Estimates for ideal, clean interfaces

According to estimated r²SCAN+rVV10, a hexagonal Ho (0001)/hexagonal Tm (10-11) stack has a W_sep of 2.36 J/m2.

According to estimated r²SCAN+rVV10, an orthorhombic ZnSb (010)/orthorhombic BaPdS2 (110) stack has a W_sep of 0.41 J/m2.

According to estimated r²SCAN+rVV10, a cubic GaP (100)/monoclinic La2Si2O7 (011) stack has a W_sep of 1.36 J/m2.

At the estimated r²SCAN+rVV10 level, an orthorhombic NbB (111)/tetragonal Hf3Te2 (001) stack shows a W_sep of 1.12 J/m2.